| crystal | symmetry | case | functional | result |
|---|---|---|---|---|
| Sc₂Pd₂Ga | Immm | - | ML-r2SCAN | ε_2^inter(3 eV) 11 |
| CaNiCuGa | R3m | - | ML-r2SCAN | ω_p,min 3.4 eV |
| KBa₂Sc₃P₂O₁₂ | P2/c | - | ML-r2SCAN | hydrostatic pressure coefficient of the energy gap 27 meV/GPa |
| Ag2CdSnSe2S2 | C2 | interstitial F | ML-r²SCAN+rVV10, against HSE06's band edges | min(E_T − E_V, E_C − E_T) for the deepest defect level 0.24 eV |
| Pd3Mn2Ag | P4/mmm | - | ML-r2SCAN | mean sound speed 2.7 km/s |
| CaAg4Co6 | P-6m2 | - | ML-r2SCAN | Poisson ratio 0.35 |
| Y₂Ge₃N₄ | P2₁ | - | ML-r2SCAN | volumetric mass density 5.6 g/cm3 |
| AlNiPd | P6̄m2 | - | ML-r2SCAN | density of electronic states at ε_F 0.43 per eV per atom |
| Sr₃CaPtO₆ | R3̄c | - | ML-r2SCAN | Debye temperature 432 K |
| La₃Ni₄Zn₄ | I4̄3m | - | ML-r2SCAN | density of electronic states at ε_F 0.67 per eV per atom |
| Rb₃MgBr₅ | I4/mcm | - | ML-r²SCAN+rVV10 | effective hole mass parallel to the ab plane 3.1 m_0 |
| SrHfTiIr₂ | I4̄m2 | - | ML-r2SCAN | ρλ along the worst axis 21 ×10⁻¹⁶ Ω m² |
| Ba2P3 | P21/c | - | ML-r²SCAN+rVV10 shifted to the HSE06 gap | lowest photon energy with direct absorption coefficient α_dir ≥ 10 μm⁻¹ 1.8 eV |
| Ba₂SrV₆O₁₈ | P1̄ | - | ML-r2SCAN | phonon free energy F_ph(600 K) -53 meV atom⁻¹ |
| Cs2NaLuP2 | Ibam | - | ML-r²SCAN+rVV10 shifted to the HSE06 gap | lowest photon energy with direct absorption coefficient α_dir ≥ 1 μm⁻¹ 2.6 eV |
| La₉Pd₂PtRh₆ | I4₁/amd | - | ML-r2SCAN | resistivity–mean free path product along the best axis 19 ×10⁻¹⁶ Ω m² |